Estimated by a model fitted to DFT

ML-predicted HSE06 predicts that the Li-on-Hf substitution and the C_Hf substitutional defect on neighbouring sites in monoclinic HfO2 has a binding energy (attraction positive) for C_Hf(+1) + Li_Hf(0) → C_Hf–Li_Hf(+1) of 1.47 eV.

estimated HSE06 predicts that a vacant Si site beside P replacing a Si atom in 4H-SiC has an energy lowering upon pairing, P_Si(+1) + v_Si(-1) → P_Si–v_Si(0) of 0.66 eV.

estimated HSE06 gives interstitial Fe with a vacancy left by a missing O atom as its nearest neighbour in sapphire (Al2O3) an association energy for v_O(0) + Fe_i(0) → v_O–Fe_i(0) of 1.22 eV.

ML-HSE06 predicts that the As_Si-Li_i pair in α-quartz SiO2 has a reaction energy gain for As_Si(-1) + Li_i(+1) → As_Si–Li_i(0) of 1.79 eV.

ML-predicted hybrid DFT (HSE06) gives Fe on Be's site next to interstitial vanadium (V, which isn't a vacancy) in wurtzite BeO (P63mc) a binding energy E_b for Fe_{Be}²⁻ + vanadiumᵢ²⁻ -> (Fe_{Be}–vanadiumᵢ)⁴⁻ (energy cost of separating the pair) of 0.2 eV.

ML-estimated HSE06 predicts that Li substituting for Ga paired with interstitial Ga at nearest-neighbour distance in monoclinic Ga2O3 has an energy released by the reaction Li_Ga(-2) + Ga_i(+3) → Li_Ga–Ga_i(+1) of 4.16 eV.

ML-predicted HSE06 gives the Y_Ga-K_i pair in zinc-blende GaAs a binding energy for E_F pinned at the valence band's top of 0.12 eV.

estimated HSE06 predicts that Ni on Mo's site next to P on S's site in bulk 2H-MoS2 has a binding energy of the complex formed via Ni_Mo(-1) + P_S(-1) → Ni_Mo–P_S(-2) of -0.03 eV.

ML-HSE06 predicts that the S_O-Y_In pair in bixbyite In2O3 has a neutral complex dissociation energy of -0.21 eV.

estimated HSE06 predicts that one Fe atom in place of a host Mg atom and the C_i defect on neighbouring sites in MgO (Fm-3m) has a binding energy (positive if they attract) (Fe_Mg(+1) + C_i(+3) → Fe_Mg–C_i(+4)) of -0.81 eV.

ML-estimated HSE06 gives the Cl_O-K_Hf complex in hafnon, HfSiO4 a complex binding energy for total charge 0 of 1.38 eV.

ML-HSE06 gives the first-neighbour pair formed by Hf substituting for La and the Ca_La substitutional defect in rhombohedral LaAlO3 (R-3c) a binding energy (Fermi level at mid-gap) of 0.23 eV.

ML-HSE06 predicts that Sc on C's site next to interstitial Li in cubic diamond (C) has a binding energy associated with Sc_C(-1) + Li_i(+1) → Sc_C–Li_i(0) of 2.66 eV.

estimated HSE06 predicts that a single W vacancy with K at an interstitial site as its nearest neighbour in 2H-WS2 has a binding energy for v_W(-3) + K_i(+1) → v_W–K_i(-2) of 2.13 eV.

ML-predicted HSE06 gives the Ga_O-Si_Cu pair in cuprite Cu2O a binding energy evaluated at mid-gap of 1.43 eV.

ML-predicted HSE06 gives Be on Zn's site next to Cu on Zn's site in wurtzite ZnO (P63mc) a stabilization energy of the pair in Be_Zn(0) + Cu_Zn(+1) → Be_Zn–Cu_Zn(+1) of 0.13 eV.

estimated HSE06 gives P on Si's site next to interstitial Li in diamond cubic Si (Fd-3m) a binding energy of the pair in charge state 0 of -0.01 eV.

ML-predicted HSE06 predicts that a complex of interstitial Be and Ga at a site normally held by Ge at nearest-neighbour separation in germanium has a pair binding energy (Ga_Ge(-1) + Be_i(0) → Ga_Ge–Be_i(-1)) of 0.24 eV.

ML-HSE06 predicts that a single Ga atom replacing W in the first coordination shell of S on the Se sublattice in 2H-WSe2 has a binding energy evaluated at the conduction band's bottom of 0.05 eV.

ML-estimated HSE06 predicts that a complex of calcium in place of one tin atom and a chromium interstitial in rutile SnO2 has a neutral binding energy of 5.47 eV.

ML-estimated HSE06 gives F on the O sublattice and Cl at a site normally held by O side by side in hexagonal GeO2 a binding energy (positive if they attract) (Cl_O(+1) + F_O(+1) → Cl_O–F_O(+2)) of -0.3 eV.

ML-estimated HSE06 predicts that the Hf_B-Si_B pair in cubic BAs (F-43m) has a complex binding energy for total charge +1 of -0.26 eV.

ML-estimated HSE06 gives Cd at a site normally held by Ga and W at a site normally held by Zn on neighbouring sites in InGaZnO4 (P2/m) (an ordered alloy) a fixed-charge binding energy (q = +1) of 0.73 eV.

ML-estimated HSE06 predicts that Hf substituting for Ga immediately neighbouring the Mg_Ga substitutional defect in wurtzite GaN has a neutral complex dissociation energy of 3.61 eV.